Estimates, from a fitted model

ML-estimated volume per atom V₀ [Å³]
LaB2: 14.0
SrTi2CO3F6: 13.4
K2LiYF6: 14.6
Rb₂FeP₂S₆: 25
Ca₁₀In₂Sb₉ [P4₂/mnm, tetragonal]: 30
Cs₅Rb₄B₃Te₉: 43
CuAg₃I₆O₁₈: 15.2
Ag2FeF6: 13.7
Na₂Mo₃W₃O₁₆: 12.0
SrAl₅O₇F₃: 10.9
MnGe₂H₆Cl₂O₆: 12.5
SrTa₆S₈ [R-3, rhombohedral]: 19.2
Nd₃Co₄Sn₄: 21
N₀.₉₈O₀.₀₂: 19.5
LiTi₃Co₃O₁₂: 10.6
NaPrGa₄S₈ [Fddd, orthorhombic]: 22